Surrogate-model predictions

* monoclinic hafnium dioxide (space group P21/c), W–W defect pair (WHf–WHf): estimated HSE06 binding energy of the complex (neutral pair from neutral constituents, positive if bound) 0.17 eV
* zinc-blende boron nitride, Ni–Be defect pair (Ni_i–Be_B): ML-estimated HSE06 (remark: shallow levels aren't counted) (+/0) donor level above the valence band 1.8 eV
* ordered Hf0.5Zr0.5O2 (space group Pc), vacancy–Ag defect pair (VZr–AgZr), ordered mixed crystal: ML-HSE06 binding energy of the complex (EF = Ev + Eg/2, positive if bound) -1.18 eV
* 4H-silicon carbide, Cl–Ag defect pair (Cl_i–Ag_C): estimated HSE06 (remark: shallow levels aren't counted) (+/0) donor level above the valence band 1 eV
* diamond-cubic carbon, vacancy-assisted diffusion of substitutional Se on C sites, charge state -2: estimated HSE06 migration barrier 8.62 eV
* wurtzite aluminum nitride, Co–Y defect pair (Co_i–Y_Al): ML-HSE06 (remark: shallow levels aren't counted) acceptor ionization energy (0/-) 5.1 eV
* tungstenite (tungsten disulphide) (space group P63/mmc), Na–Mn defect pair (Na_i–Mn_i): ML-estimated HSE06 binding energy of the complex (neutral pair from neutral constituents, positive if bound) 0.14 eV
* IGZO (InGaZnO4) (space group P2/m), Sn–Re defect pair (SnZn–ReGa), ordered mixed crystal: ML-estimated HSE06 binding energy of the complex (neutral pair from neutral constituents, positive if bound) 0.2 eV
* zinc-blende ZnSe, Mn–vacancy defect pair (Mn_i–V_Se): ML-estimated HSE06 binding energy of the complex (n-type limit, EF = Ec, positive if bound) 1.74 eV
* hexagonal lanthanum(III) oxide (space group P-3m1), Ti–Ge defect pair (TiLa–GeLa): ML-HSE06 binding energy of the complex (Ge_La^- + Ti_La^+ -> (Ge_La-Ti_La)^0, positive if bound) 0.47 eV
* monoclinic zirconium oxide (space group P21/c), Li–Si defect pair (Li_i–Si_Zr): ML-HSE06 binding energy of the complex (Si_Zr^0 + Li_i^+ -> (Si_Zr-Li_i)^+, positive if bound) 0.8 eV
* hexagonal gallium(III) nitride, O–Hf defect pair (ON–HfGa): ML-predicted HSE06 (remark: shallow levels aren't counted) (2+/0) transition level below the conduction band 0.14 eV
* β-gallia (space group C2/m), vacancy–Ba defect pair (VO–BaGa): surrogate HSE06 (remark: shallow levels aren't counted) (+/-) transition level above the valence band 3.51 eV
* cubic indium sesquioxide, F–P defect pair (F_i–P_In): ML-predicted HSE06 binding energy of the complex (EF = Ev + Eg/2, positive if bound) 1.11 eV
* diamond cubic silicon, Na–Sb defect pair (Na_i–Sb_Si): surrogate HSE06 binding energy of the complex (neutral pair from neutral constituents, positive if bound) -0.05 eV
* cubic yttrium(III) oxide, Zn–Zn defect pair (ZnY–ZnY): ML-estimated HSE06 binding energy of the complex (Zn_Y^0 + Zn_Y^0 -> (Zn_Y-Zn_Y)^0, positive if bound) 1.11 eV
* TiO2 (space group P42/mnm), Ta migration by the interstitial mechanism, rutile, charge +3: surrogate r2SCAN migration barrier 1.76 eV
* wurtzite BeO (space group P63mc), Li on Be's site next to Nb on Be's site: estimated HSE06 (remark: shallow levels aren't counted) (2+/+) double donor level above the valence band 3.11 eV
* β-Si3N4 (space group P63/m), P on N's site next to Se on N's site: ML-estimated HSE06 (remark: shallow levels aren't counted) (-/3-) transition level above the valence band 5.66 eV
* B1 magnesia, F–Sn defect pair (F_i–Sn_Mg): surrogate HSE06 binding energy of the complex (n-type limit, EF = Ec, positive if bound) 0.25 eV
* 2H-WSe2 (space group P63/mmc), Ti on W's site next to a vacancy of W: ML-predicted HSE06 (remark: shallow levels aren't counted) (-/2-) double acceptor level above the valence band 0.78 eV
* cubic gallium(III) arsenide, Si–Li defect pair (SiAs–LiGa): estimated HSE06 binding energy of the complex (Li_Ga^2- + Si_As^- -> (Li_Ga-Si_As)^3-, positive if bound) -1.1 eV
* zinc-blende boron arsenide, Mn–As defect pair (Mn_i–As_B): estimated HSE06 binding energy of the complex (As_B^+ + Mn_i^+ -> (As_B-Mn_i)^2+, positive if bound) -0.05 eV
* α-quartz silicon dioxide, Te–Te defect pair (TeO–TeO): estimated HSE06 (remark: shallow levels aren't counted) (0/-) acceptor level below the conduction band 0.69 eV